# Output of a DFT surrogate for materials that may not exist (not simulated directly)

[ML-r2SCAN meta-GGA] ZnSi8P in #164: formation energy = -0.03 eV/atom